Machine-learning estimates, not calculations

At the surrogate r2SCAN+rVV10 level, bcc Cr(111) on top of fcc Cu(100) shows a work of separation of 3.2 J/m².
According to surrogate r2SCAN+rVV10, TaB(111) with a Sn(100) overlayer (remark: this method has passed no lab check, and failed one on pairs that react) has a work of separation of 2.31 J/m².